Machine-learning estimates, not calculations

ML-r2SCAN+rVV10 gives molybdenum(110) on a fluorite-type ceria(111) substrate (remark: this method failed a lab check: a work of adhesion's change between two substrates) a work of separation of 2.63 J m⁻².

ML-r2SCAN+rVV10 gives a fcc gold(110)/cubic magnesium ditelluride (100) junction (remark: this method failed a lab check: work of separation) a work of separation of 1.04 J m⁻².

ML-r2SCAN+rVV10 gives a D03 triiron silicide (110)/rhombohedral potassium lutetium sulfide (0001) junction (remark: this method failed a lab check: work of separation) a work of separation of 0.33 J m⁻².

ML-r2SCAN+rVV10 predicts that Fm-3m Ag(111) on Cmcm TiSi2(010) has a work of separation of 2.31 J m⁻².

ML-r2SCAN+rVV10 predicts that a rhombohedral trinickel diselenide (10-11)/hexagonal zirconium diboride (11-20) junction has a work of separation of 2.46 J m⁻².

ML-r2SCAN+rVV10 predicts that P63/mmc Tc(10-11) on P63mc AlN(11-20) (remark: this method failed a lab check: work of separation) has a work of separation of 2.71 J m⁻².

ML-r2SCAN+rVV10 predicts that P6222 NbSi2(0001) on P63/mmc SrCuAs(11-20) (remark: this method failed a lab check: work of separation) has a work of separation of 1.96 J m⁻².

ML-r2SCAN+rVV10 predicts that a titanium disilicide (021) [Cmcm]/cubic trivanadium silicide (100) junction has a work of separation of 3.69 J m⁻².

ML-r2SCAN+rVV10 predicts that Fm-3m Ir(100) on I4/mcm Pt3Ge(101) has a work of separation of 4.36 J m⁻².

ML-r2SCAN+rVV10 gives a bcc vanadium(111)/rhombohedral Pt2Te3(0001) junction a work of separation of 2.94 J m⁻².

ML-r2SCAN+rVV10 gives a tetragonal cesium azide (100)/trigonal praseodymium(III) oxide (0001) junction a work of separation of 0.74 J m⁻².

ML-r2SCAN+rVV10 predicts that an orthorhombic zirconium digermanide (010)/tetragonal tungsten trioxide (001) junction (remark: this method failed a lab check: work of separation) has a work of separation of 1.76 J m⁻².

ML-r2SCAN+rVV10 gives a rock-salt magnesium oxide (100)/tetragonal copper zinc germanium sulfide (001) junction a work of separation of 0.51 J m⁻².

ML-r2SCAN+rVV10 gives Fm-3m Mg2Ge(111) on P63/m Si3N4(0001) a work of separation of 2.24 J m⁻².

ML-r2SCAN+rVV10 gives a hexagonal PtSn(10-10)/cubic TiIr3(100) junction a work of separation of 3.09 J m⁻².

ML-r2SCAN+rVV10 gives a rhombohedral antimony telluride (0001)/orthorhombic scandium(III) sulfide (001) junction a work of separation of 0.38 J m⁻².

ML-r2SCAN+rVV10 predicts that Pnma Cr3C2(001) on P63/mmc NiSb(0001) has a work of separation of 3.93 J m⁻².

ML-r2SCAN+rVV10 predicts that cerium(111) on a calcite-type magnesium carbonate (10−14) substrate (remark: this method failed a lab check: a work of adhesion's change between two substrates) has a work of separation of 0.82 J m⁻².

ML-r2SCAN+rVV10 gives a hexagonal SrAs(10-10)/scheelite-type SrZnF4(101) junction a work of separation of 1.57 J m⁻².

ML-r2SCAN+rVV10 predicts that silver(111) on a wurtzite-type gallium nitride (10−10) substrate (remark: this method failed its lab check) has a work of separation of 1.4 J m⁻².

ML-r2SCAN+rVV10 predicts that P-3m1 CaCd2P2(0001) on R-3m TlSbTe2(0001) has a work of separation of 0.41 J m⁻².

ML-r2SCAN+rVV10 gives a hexagonal magnesium(10-10)/tetragonal Mo3B2(100) junction a work of separation of 2.74 J m⁻².

ML-r2SCAN+rVV10 gives a rock-salt mercury polonide (110)/cubic LaZn(110) junction a work of separation of 2.14 J m⁻².

ML-r2SCAN+rVV10 gives a rhombohedral LaCuO3(01-12)/cubic Pd3Sn(100) junction a work of separation of 2.85 J m⁻².